- SrCu<sub>2</sub>O<sub>2</sub>(100) grown on In<sub>2</sub>O<sub>3</sub>(100): ML-r²SCAN+rVV10 with HSE06 band edges valence offset (film less substrate) 1.94 eV